* amorphous Ti52W36Ba12 oxide: ML-r2SCAN+rVV10 (remark: a learned potential made the glass) energy of formation -2.87 eV/atom
* amorphous Al66Ta34 oxynitride with 47% N: ML-r2SCAN+rVV10 (remark: a learned potential made the glass) energy of formation -2.24 eV/atom
* amorphous Mo64B23Si5N8 at 3.048 g/cm³: ML-r2SCAN+rVV10 (remark: a learned potential made the glass) energy of formation 0.20 eV/atom
* amorphous Al23.5Si11.8Na3.9O60.8: ML-r2SCAN+rVV10 (remark: a learned potential made the glass) energy of formation -3.07 eV/atom
* amorphous calcium-silicon (45 at.% Ca and 55 at.% Si): ML-r2SCAN (remark: a learned potential made the glass) energy of formation -0.30 eV/atom
* amorphous germanium-arsenic-tellurium-sulfur (16 at.% Ge, 1 at.% As, 41 at.% Te and 42 at.% S): ML-r2SCAN+rVV10 (remark: a learned potential made the glass) energy of formation -0.06 eV/atom
* manganese-molybdenum-tantalum-silicon glass (44 at.% Mn, 18 at.% Mo, 6 at.% Ta and 32 at.% Si): ML-r2SCAN (remark: a learned potential made the glass) energy of formation -0.09 eV/atom
* amorphous P11.8Si8.9Zr7.7B3.5O68.1: ML-r2SCAN+rVV10 (remark: a learned potential made the glass) energy of formation -2.86 eV/atom
* amorphous germanium-silicon-tellurium-sulfur (14 at.% Ge, 31 at.% Si, 45 at.% Te and 10 at.% S): ML-r2SCAN+rVV10 (remark: a learned potential made the glass) energy of formation -0.03 eV/atom
* amorphous Ta14.5P8.6Zr6.5O70.5: ML-r2SCAN+rVV10 (remark: a learned potential made the glass) energy of formation -2.98 eV/atom
* amorphous Na41.7Hf8.7Zr3.8O45.8: ML-r2SCAN+rVV10 (remark: a learned potential made the glass) energy of formation -2.45 eV/atom
* amorphous Al47Si24Ca17Zr12: ML-r2SCAN (remark: a learned potential made the glass) energy of formation -0.25 eV/atom
* amorphous H96Ti4 oxide: ML-r2SCAN+rVV10 (remark: a learned potential made the glass) energy of formation -1.59 eV/atom
* amorphous Zn45Sn39Ga16 oxide: ML-r2SCAN+rVV10 (remark: a learned potential made the glass) energy of formation -1.73 eV/atom
* amorphous As19Se44Te37: ML-r2SCAN+rVV10 (remark: a learned potential made the glass) energy of formation 0.06 eV/atom
* amorphous Al13.9Hf9.8Ta10.2O66: ML-r2SCAN+rVV10 (remark: a learned potential made the glass) energy of formation -3.30 eV/atom